Values estimated by a neural network for real and hypothetical materials (not calculations):

ML-r2SCAN+rVV10 gives a-Te0.6La0.23Bi0.11Nb0.06O1.86 (remark: a learned potential made the glass) an E-modulus of 46 GPa.

ML-r2SCAN gives MoSb8Ta2Tc7Ti14 [Pmma] an estimated bandgap of 0.0 eV.

ML-r2SCAN gives HgO3Ta [P4_12_12] a m_h* of 2.3 m₀.

ML-HSE06 gives AlBa5P [P4/mmm] an estimated bandgap of 0.0 eV.

ML-r2SCAN+rVV10 with HSE06 band edges gives SnTe(110) [Fm-3m] contacted by ZrH2(101) [I4/mmm] (remark: this method failed a lab check) a barrier height Φ_Bn of 0.1 eV.

ML-HSE06 predicts that Bi2IrScTe8 [Cmmm] has an estimated bandgap of 0.0 eV.

ML-r2SCAN predicts that the O5SiSr3 (102) surface [P4/ncc] (from the bulk band edges) has an E_vac − E_VBM of 3.8 eV.

ML-r2SCAN+rVV10 gives the Bi8Co3Rh (001) surface [P2/m] a surface formation energy of 0.8 J/m².

ML-r2SCAN with HSE06 band edges gives Er2Pt on Si(111), with segregated Se (remark: this method failed a lab check; 4f levels left out) a barrier height Φ_Bn of 0.4 eV.

ML-r2SCAN predicts that BiSCl [F-43m] has a m_h* of 2.0 m₀.

ML-r2SCAN gives S4SrY2 [P6_3/m] a modulus of elasticity in shear of 30 GPa.

ML-r2SCAN predicts that B3BeInMnTa [R-3m] has a bulk modulus K of 143 GPa.